Surrogate-model predictions

| formula | functional | remark | result |
|---|---|---|---|
| WN(0001) [P-6m2] on a CrB4(001) [Pnnm] substrate | ML-r2SCAN+rVV10 | - | ideal work of separation (W_sep) 6.68 J/m^2 |
| Fm-3m YH2(110) on P42/nmc HfO2(001) | ML-r2SCAN+rVV10 | this method failed a lab check: work of separation | ideal work of separation (W_sep) 1.81 J/m^2 |
| Pt(111) [Fm-3m] on a Nb4O5(100) [P42/nmc] substrate | ML-r2SCAN+rVV10 | - | ideal work of separation (W_sep) 4.63 J/m^2 |
| Pm-3m AuZn(111) on Pna21 CdP2(100) | ML-r2SCAN+rVV10 | this method failed a lab check: work of separation | ideal work of separation (W_sep) 1.23 J/m^2 |
| HoMg(110) [Pm-3m] on a SrHg(111) [Pm-3m] substrate | ML-r2SCAN+rVV10 | - | ideal work of separation (W_sep) 1.58 J/m^2 |
| FeNi(100) [P4/mmm] on a GeO2(10-11) [P3121] substrate | ML-r2SCAN+rVV10 | this method failed a lab check: work of separation | ideal work of separation (W_sep) 2.37 J/m^2 |
| Os(0001) [P63/mmc] on a CdSe(10-10) [P63mc] substrate | ML-r2SCAN+rVV10 | this method failed a lab check: work of separation | ideal work of separation (W_sep) 1.69 J/m^2 |
| P63/mmc Cd(0001) on C2/c SrAl4O7(001) | ML-r2SCAN+rVV10 | this method failed a lab check: work of separation | ideal work of separation (W_sep) 0.74 J/m^2 |
| Rh(111) [Fm-3m] on a PdCoO2(01-12) [R-3m] substrate | ML-r2SCAN+rVV10 | - | ideal work of separation (W_sep) 2.73 J/m^2 |
| P63/mmc Ti(0001) on Pm-3m Ba3SnO(100) | ML-r2SCAN+rVV10 | - | ideal work of separation (W_sep) 2 J/m^2 |
| YP(100) [Fm-3m] on a NdHg(100) [Pm-3m] substrate | ML-r2SCAN+rVV10 | - | ideal work of separation (W_sep) 1.51 J/m^2 |
| Mg2NF(001) [I41/amd] on a Li2AgSb(100) [F-43m] substrate | ML-r2SCAN+rVV10 | - | ideal work of separation (W_sep) 0.94 J/m^2 |
| Ni3B(001) [Pnma] on a PtAl(110) [P213] substrate | ML-r2SCAN+rVV10 | - | ideal work of separation (W_sep) 3.73 J/m^2 |
| BaAg5(0001) [P6/mmm] on an YPt3(110) [Pm-3m] substrate | ML-r2SCAN+rVV10 | - | ideal work of separation (W_sep) 3.03 J/m^2 |
| TaB(111) [Cmcm] on a ThNi2(10-11) [P6/mmm] substrate | ML-r2SCAN+rVV10 | - | ideal work of separation (W_sep) 3.76 J/m^2 |
| Pm-3m PrCd(111) on P6/mmm YB2(10-11) | ML-r2SCAN+rVV10 | - | ideal work of separation (W_sep) 2.11 J/m^2 |
| CdAs2(110) [I4122] on a Bi2MgO6(101) [P42/mnm] substrate | ML-r2SCAN+rVV10 | - | ideal work of separation (W_sep) 2.36 J/m^2 |
| Sc2C(0001) [P-3m1] on a Hf(10-11) [P63/mmc] substrate | ML-r2SCAN+rVV10 | - | ideal work of separation (W_sep) 3.03 J/m^2 |
| MgGeN2(010) [Pna21] on a ZnGa2S4(100) [I-4] substrate | ML-r2SCAN+rVV10 | - | ideal work of separation (W_sep) 0.86 J/m^2 |
| TaMoN(001) [P4/nmm] on a GaSb(100) [F-43m] substrate | ML-r2SCAN+rVV10 | this method failed a lab check: work of separation | ideal work of separation (W_sep) 1.3 J/m^2 |
| Pm-3m LaZn(110) on Pnma YF3(010) | ML-r2SCAN+rVV10 | this method failed a lab check: work of separation | ideal work of separation (W_sep) 0.59 J/m^2 |
| CoSi(110) [P213] on a Ni3Se2(01-12) [R32] substrate | ML-r2SCAN+rVV10 | - | ideal work of separation (W_sep) 2.44 J/m^2 |
| TiIr3(111) [Pm-3m] on a Hf2N2S(0001) [P-3m1] substrate | ML-r2SCAN+rVV10 | this method failed a lab check: work of separation | ideal work of separation (W_sep) 2.67 J/m^2 |
| PtAl(100) [P213] on a Pd7Se2(10-1) [P21/c] substrate | ML-r2SCAN+rVV10 | - | ideal work of separation (W_sep) 2.96 J/m^2 |
| Au(001) in contact with Ni2Si(210) | ML-r2SCAN+rVV10 | this method has passed no lab check, and failed one on pairs that react | separation work 2.89 J/m^2 |
| RbSmS2(10-14) [R-3m] on a SrF2(110) [Fm-3m] substrate | ML-r2SCAN+rVV10 | - | ideal work of separation (W_sep) 0.73 J/m^2 |
| ZrTe3(001) [P21/m] on a ThP(100) [Fm-3m] substrate | ML-r2SCAN+rVV10 | - | ideal work of separation (W_sep) 1 J/m^2 |
| ScNbO4(11-1) [P2/c] on a Li3Sb(110) [Fm-3m] substrate | ML-r2SCAN+rVV10 | - | ideal work of separation (W_sep) 0.93 J/m^2 |
| P63/mmc Cd(0001) on P6/mmm CoSn(10-10) | ML-r2SCAN+rVV10 | - | ideal work of separation (W_sep) 1.78 J/m^2 |
| P4/mbm Ta3B2(110) on Fm-3m PrH2(110) | ML-r2SCAN+rVV10 | - | ideal work of separation (W_sep) 2.55 J/m^2 |
| Pd7Se4(100) [P21212] on a RuAl(100) [Pm-3m] substrate | ML-r2SCAN+rVV10 | - | ideal work of separation (W_sep) 3.6 J/m^2 |
| HgF2(111) [Fm-3m] on an YCuS2(001) [Pnma] substrate | ML-r2SCAN+rVV10 | - | ideal work of separation (W_sep) 0.49 J/m^2 |